Surrogate-model predictions

Calculations on Cr (110) bonded to MgSiN2 (100) with estimated r2SCAN+rVV10 (remark: this method failed its lab check) yield an ideal work of separation (W_sep) of 2.87 J/m^2.
Calculations on orthorhombic CaZrO3 (010) on cubic MgAl2O4 (100) with estimated r2SCAN+rVV10 yield a separation work of 2.29 J/m^2.
Calculations on cubic TmAu (100) on cubic Nb3Pt (110) with estimated r2SCAN+rVV10 yield a separation work of 3.84 J/m^2.
Calculations on orthorhombic BaAg2 (011) on orthorhombic CaTi2O4 (021) with estimated r2SCAN+rVV10 yield a separation work of 1.78 J/m^2.